Output of a DFT surrogate for real and hypothetical materials (not calculations):

ML-r2SCAN meta-GGA run on Pb3Ru/a-Al2O3 stack (remark: a learned potential made the glass) finished: unrelaxed work of separation = 0.22 J/m²
ML-r2SCAN meta-GGA run on SiC2F8 (space group R-3c, #167) finished: hole mass = 11.3 m_e
ML-r2SCAN meta-GGA run on (SnO2)0.847(TeO2)0.133(Ga2O3)0.02 glass (remark: a learned potential made the glass) finished: static dielectric constant = 14.9
ML-r²SCAN+U and HSE06 run on V2MnO6 (space group C2/c, #15) finished: electronic permittivity = 3.99
ML-r²SCAN+rVV10 with HSE06 band edges run on Fm-3m YSb(100)/Pm-3m BaSnO3(100) contact, coincidence cell 2 (remark: this method failed a lab check) finished: electron barrier = -0.52 eV
ML-r2SCAN meta-GGA run on (101) C10H9ClN2O6 surface (space group P-1, #2) finished: adsorption energy of O by r2SCAN = 2.50 eV
ML-r²SCAN+rVV10 run on (BaO)0.312(Ga2O3)0.156(SiO2)0.277(SnO2)0.254 glass (remark: a learned potential made the glass) finished: formation energy = -2.51 eV/atom
ML-r²SCAN+rVV10 run on In4MgP4Te (space group P3m1, #156) finished: formation energy = -0.46 eV per atom
ML-GGA-PBEsol run on Zr4Cd2O (space group C2/m) finished: resistivity at 300 K = 70 μΩ cm
ML-r²SCAN+rVV10 run on (111) SiB6As surface (space group P-1, #2) finished: surface energy = 2.51 J/m²
ML-r2SCAN meta-GGA run on Sr2CuGe (space group P21/m), neutral Cu vacancy, Cu-rich finished: formation energy = 0.34 eV
ML-r²SCAN with HSE06 band edges run on Zn2Si2As3P (space group C2, #5), niobium substitutional on silicon, in the growth that favours it most (remark: further charges may be stable) finished: formation energy with Fermi level in mid gap = 2.26 eV
an ML model of a dielectric-dependent hybrid+SOC run on BaZr0.75Ti0.25O3/NaTaO3 on KTa0.5Sb0.5O3(001) (remark: this method failed a lab check) finished: electron barrier from the first layer into the second = -0.22 eV
ML-r²SCAN with HSE06 band edges run on Al3Na3Te2O12 (space group Ia-3d, #230), chlorine substitutional on oxygen (remark: further charges may be stable) finished: transition level above valence band (+1/0) = 3.90 eV
ML-r²SCAN+rVV10 run on BIBr2 (space group P63mc, #186) finished: mean electron effective mass = 1.87 electron masses
ML-r2SCAN meta-GGA run on Rh2Zn5Ga (space group Pbam) finished: formation energy = -0.37 eV per atom